These calculated values have been blurred a little, so none is exact

BN [F$\bar{4}$3m, cubic], complex formed by beryllium substituting for boron and a boron monovacancy (Be$_{B}$–V$_{B}$)
functional: approximate HSE06
remark: Be_B–v_B can rearrange into a lower defect
transition level above valence band (0/-1): 1.26 eV

monoclinic HfO2 [P21/c], W on Hf's site next to interstitial H
functional: approximate HSE06
transition level above valence band (+2/+1): 3.21 eV

C [Fd$\bar{3}$m, cubic], complex formed by a substitutional aluminum atom and a substitutional sulfur atom (Al$_{C}$–S$_{C}$)
functional: approximate HSE06
binding energy (positive if they attract) (Al_C(-1) + S_C(+2) → Al_C–S_C(+1)): 2.69 eV

AlN (aluminum nitride) [P6$_{3}$mc, hexagonal], vacancy-assisted diffusion of substitutional oxygen on nitrogen sites, wurtzite, q=+2
functional: approximate r2SCAN
remark: The guest and the vacancy have formal charges of one sign, so they may repel, and be kept together only by the definition
migration barrier (within the (0 0 1) plane): 4.47 eV

wurtzite GaN [P6$_{3}$mc, hexagonal], complex formed by cadmium substituting for gallium and sulfur substituting for nitrogen (Cd$_{Ga}$–S$_{N}$)
functional: approximate HSE06
binding energy (positive if they attract) (Cd_Ga(-1) + S_N(+1) → Cd_Ga–S_N(0)): 0.64 eV

θ-Al$_{2}$O$_{3}$, complex formed by silicon substituting for aluminum and an aluminum monovacancy (Si$_{Al}$–V$_{Al}$)
functional: approximate HSE06
remark: the host may rearrange around Si_Al–v_Al(+1); the host may rearrange around Si_Al–v_Al(0)
transition level above valence band (+1/0): -0.02 eV

hexagonal La$_{2}$O$_{3}$ [P$\bar{3}$m1, trigonal], complex formed by aluminum substituting for lanthanum and zirconium substituting for lanthanum (Al$_{La}$–Zr$_{La}$)
functional: approximate HSE06
transition level above valence band (+1/-1): 5.38 eV

monoclinic ZrO$_{2}$ [P2$_{1}$/c, monoclinic], complex formed by carbon substituting for oxygen and interstitial hydrogen (C$_{O}$–H$_{i}$)
functional: approximate HSE06
binding energy (positive if they attract) (C_O(-2) + H_i(+1) → C_O–H_i(-1)): 1.33 eV